ML estimates (not calculations).

[ML-r²SCAN] C14H13N3O4S [#2]: ε(0) = 4.27
[ML-r2SCAN+rVV10] (011)-oriented Ag2ZnCl4 surface [#11], from the bulk band edges: valence band maximum below the vacuum level = 6.92 eV
[ML-r²SCAN] RaGa2RuO4 [P-4]: estimated VBM–CBM gap = 0.23 eV
[ML-r2SCAN+rVV10] Fm-3m Ba2MgWO6(100) on Fd-3m C(100), fit 2 (remark: this method failed a lab check): work of interfacial separation = 2.46 J m-2
[ML-r2SCAN+rVV10] (021)-oriented GdCuSBr2 surface [#14], from the bulk band edges: valence band maximum below the vacuum level = 5.73 eV
[ML-r²SCAN] BeSe [#216]: optical dielectric constant = 5.58
[ML-HSEsol] BaLuZrGa3Se3O6 [#13] (remark: without LO-TO splitting): maximum zone-center phonon frequency (no LO-TO splitting) = 833 cm-1
[ML-r²SCAN] Y3RuIn3Ge2 [P-62m]: shear modulus G = 56 GPa
[an ML model of the study of adsorption in HSE06+D4 (starting from r2SCAN's structures)] SrTl7 [Fm-3m], (100) surface: adsorption energy E_ads of CO calculated using HSE06 with the D4 dispersion correction = -0.36 eV
[ML-r2SCAN with HSE06 band edges] RbPbAsO4 [#11], Cl_O (remark: further charges may be stable): (+/0) CTL above the VBM = 2.70 eV
[ML-r2SCAN with HSE06 band edges] SrCN2 [#194], v_Sr, in the growth that favours it most (remark: further charges may be stable): defect formation energy E^f for a mid-gap Fermi level = 4.09 eV
[ML-r2SCAN+rVV10 with HSE06 band edges] Mo(110) on YPO4(100) (zircon structure): n-type SBH = 3.29 eV
[ML-HSE06 + SOC] interface of InP with In0.625Al0.375As0.8125P0.1875 grown on InAs(001) (remark: this method failed a lab check): barrier height for electrons going from the first layer to the second layer = 0.09 eV
[ML-r2SCAN+rVV10] Ta6HF3 [#187]: shear modulus G = 51 GPa
[ML-r²SCAN] BaAg3F6 [Cmmm], (110) surface: valence band maximum below the vacuum level = 5.66 eV
[ML-r2SCAN+rVV10] silicon hafnium germanium oxide glass (Si0.75Hf0.19Ge0.06O2) (remark: a learned potential made the glass): energy of formation = -3.01 eV atom⁻¹